Calculated results with some random noise added

Compound	Symmetry	Case	Theory	Remark	Result
monoclinic HfO2	P21/c	C_O-S_O pair	approximate HSE06	a level of C_O–S_O may be missing	transition level above valence band (+1/0) 3.56 eV
molybdenite (MoS2)	P63/mmc	Re occupying one Mo site in the first coordination shell of F at a site normally held by S	approximate HSE06	-	+1/0 thermodynamic level (from VBM) 0.18 eV
monoclinic ZrO2	-	Si on the Zr sublattice and Nb on the Zr sublattice on neighbouring sites	approximate HSE06	some electrons of Nb_Zr–Si_Zr(-2) may be the host's own	-2/-3 level relative to the VBM 4.84 eV
rutile TiO2	-	1NN complex of substitutional Nb on the Ti site with the F_O substitutional defect	approximate HSE06	sensitive to the host's soft mode	ε(+1/0) above the valence band maximum 3.17 eV
α-quartz SiO2	-	nearest-neighbor pair of a H_i interstitial and a N atom occupying an O site	approximate HSE06	N_O–H_i(-2) is lower with its parts further apart	0/-2 level relative to the VBM 7.64 eV
Hf0.5Zr0.5O2 in hafnia's polar orthorhombic form, with Hf and Zr in alternate (001) planes	-	nearest-neighbor pair of a Si_Hf substitution and a La_Zr substitution	approximate HSE06	the host may rearrange around La_Zr–Si_Hf(+1); the host may rearrange around La_Zr–Si_Hf(+2)	energy of the +2/+1 transition above the valence band top 0.35 eV
2H-AlN	-	Sc_Al-V_N complex	approximate HSE06	-	thermodynamic +3/+2 level above the valence band 1.25 eV
cubic Sc2O3	-	Mg at a site normally held by Sc and the Zr_Sc substitutional defect on neighbouring sites	approximate HSE06	-	thermodynamic charge transition level (0/-2) from the valence band 5.76 eV
silicon	-	Au on Si's site next to Ge on Si's site	approximate HSE06	at or just beyond a band edge in HSE06	thermodynamic charge transition level (+2/+1) from the valence band -0.19 eV
monoclinic Ga2O3	-	Ca_Ga-V_O complex	approximate HSE06	-	+2/+1 thermodynamic level (from VBM) -0.07 eV
quartz-type GeO2	-	V_Ge-H_i complex	approximate HSE06	v_Ge–H_i(-3) may not be converged; v_Ge–H_i can rearrange into a lower defect	-1/-3 level relative to the VBM 4.06 eV
cubic BN	-	vacancy on the B site beside S in place of one N atom	approximate HSE06	S_N–v_B(0) has rearranged away from the named sites	transition level above valence band (0/-1) 2.7 eV
alpha-GaN	-	vacant Ga site beside Cd at a Ga site	approximate HSE06	Cd_Ga–v_Ga(+1) can rearrange into a lower defect; the host may rearrange around Cd_Ga–v_Ga(+1); Cd_Ga–v_Ga(0) can rearrange into a lower defect; the host may rearrange around Cd_Ga–v_Ga(0); Cd_Ga–v_Ga can rearrange into a lower defect	transition level above valence band (+1/0) 1.07 eV